These calculated values have been blurred a little, so none is exact

According to approximate HSE, F migration by the vacancy mechanism in GaN [P63mc] (wurtzite, on N's site, paired with a vacancy of N, charge +3) (remark: The guest and the vacancy have formal charges of one sign, so they may repel, and be kept together only by the definition) has an E<sub>m</sub> in the (0 0 1) plane of 3.06 eV.

According to approximate HSE, the Mg<sub>Si</sub>–C<sub>i</sub> center in 4H-silicon carbide [P6<sub>3</sub>mc, No. 186] (remark: Mg_Si–C_i can rearrange into a lower defect) has an association energy (Mg<sub>Si</sub> (q = -1) + C<sub>i</sub> (q = +1) -> (Mg<sub>Si</sub>–C<sub>i</sub>) (q = 0), positive if bound) of 2.58 eV.

According to approximate HSE, In on Si's site next to interstitial C in diamond cubic Si [Fd-3m] has an association energy (Fermi level at the conduction band minimum, positive if bound) of 0.84 eV.

At the approximate r²SCAN level, Cl interstitial migration in boron arsenide [F-43m, No. 216] (zinc-blende, singly positive) shows a migration barrier in all three dimensions of 1.44 eV.

At the approximate HSE level, the S<sub>O</sub>–S<sub>O</sub> center in β-gallium oxide [C2/m, No. 12] shows an E<sub>CBM</sub> - E(0/2+) of 2.24 eV.

According to approximate r²SCAN, W interstitial migration in zirconium silicate [I4<sub>1</sub>/amd, No. 141] (zircon-type, doubly positive, unpaired electrons: 2) (remark: If the spin changes on the way, to 0 unpaired electrons, the barrier in r2SCAN could be as low as 0.99 eV; If the spin changes on the way, to 0 unpaired electrons, the barrier in HSE06 could be as low as 1.05 eV) has an E<sub>mig</sub> along [0 0 1] of 1.13 eV.

According to approximate r²SCAN, vacancy-mediated S diffusion on the O sublattice in yttrium oxide [Ia-3, No. 206] (bixbyite, doubly positive) has a migration barrier in all three dimensions of 2.32 eV.

At the approximate HSE level, the B<sub>Al</sub>–N<sub>i</sub> center in w-aluminum nitride shows an association energy (B<sub>Al</sub> (q = 0) + N<sub>i</sub> (q = -1) -> (B<sub>Al</sub>–N<sub>i</sub>) (q = -1), positive if bound) of 1.61 eV.

At the approximate HSE level, the Ga<sub>Hf</sub>–Y<sub>Hf</sub> center in ordered Hf<sub>0.5</sub>Zr<sub>0.5</sub>O<sub>2</sub> [Pc, No. 7] (an ordered alloy) (remark: the host may rearrange around Ga_Hf–Y_Hf(0)) shows an E(−/0) - E<sub>VBM</sub> of 1.23 eV.

According to approximate HSE, the Al<sub>Si</sub>–Cu<sub>i</sub> center in alpha-quartz silica has an E(0/+) - E<sub>VBM</sub> of 2.7 eV.

According to approximate HSE, the In<sub>Ga</sub>–Si<sub>As</sub> center in zinc-blende gallium arsenide [F-43m, No. 216] (remark: In_Ga–Si_As(0) may not be converged) has an E<sub>CBM</sub> - E(−/0) of 1.27 eV.

According to approximate r²SCAN, Na migration by the interstitial mechanism in LaAlO3 [R-3c] (rhombohedral, charge +1) has a migration barrier in all three dimensions of 0.95 eV.

At the approximate HSE level, the Si<sub>Hf</sub>–Ta<sub>Hf</sub> center in hafnium oxide [Pca2<sub>1</sub>, No. 29] (remark: the host may rearrange around Si_Hf–Ta_Hf(+3)) shows an E(2+/3+) - E<sub>VBM</sub> of 0.27 eV.

According to approximate HSE, the V<sub>O</sub>–V<sub>Zn</sub> center in IGZO [P2/m, No. 10] (an ordered alloy) has an association energy (V<sub>O</sub> (q = +2) + V<sub>Zn</sub> (q = -1) -> (V<sub>O</sub>–V<sub>Zn</sub>) (q = +1), positive if bound) of 1.27 eV.

At the approximate HSE level, the Si<sub>Al</sub>–V<sub>O</sub> center in theta-alumina (remark: Si_Al–v_O(+3) has rearranged away from the named sites) shows an association energy (Si<sub>Al</sub> (q = +1) + V<sub>O</sub> (q = +2) -> (Si<sub>Al</sub>–V<sub>O</sub>) (q = +3), positive if bound) of -0.86 eV.

According to approximate HSE, Ga interstitial migration in calcium fluoride [Fm-3m, No. 225] (fluorite-type, triply positive) (remark: r2SCAN's barrier changed by -0.60 eV from the smaller supercell to the larger, so it may not be converged in the cell's size) has a migration barrier in all three dimensions of 1.28 eV.

According to approximate HSE, the F<sub>O</sub>–N<sub>O</sub> center in zircon-type hafnium silicate has an E(0/+) - E<sub>VBM</sub> of 2.29 eV.

According to approximate HSE, the Ca<sub>Zr</sub>–Y<sub>Zr</sub> center in monoclinic zirconia [P2<sub>1</sub>/c, No. 14] (remark: the host may rearrange around Ca_Zr–Y_Zr(0); the host may rearrange around Ca_Zr(0); the host may rearrange around Y_Zr(+1)) has an association energy (Fermi level at the host's own trapped hole's level, positive if bound) of 0.69 eV.

According to approximate HSE, the Al<sub>Zn</sub>–Ga<sub>Zn</sub> center in wurtzite zinc oxide [P6<sub>3</sub>mc, No. 186] has an association energy (Fermi level at the valence band maximum, positive if bound) of -0.73 eV.

According to approximate HSE, vacancy-mediated Ga diffusion on the Ge sublattice in germanium dioxide [P4<sub>2</sub>/mnm, No. 136] (rutile, net charge -5) (remark: The guest and the vacancy have formal charges of one sign, so they may repel, and be kept together only by the definition) has an E<sub>mig</sub> along [1 -1 0] of 2.5 eV.

At the approximate r²SCAN level, vacancy-mediated S diffusion on the N sublattice in boron nitride [P6<sub>3</sub>/mmc, No. 194] (hexagonal, doubly positive) (remark: The guest and the vacancy have formal charges of one sign, so they may repel, and be kept together only by the definition; At the highest saddle the closed shell isn't the lowest electronic state) shows a migration barrier in all three dimensions of 5.39 eV.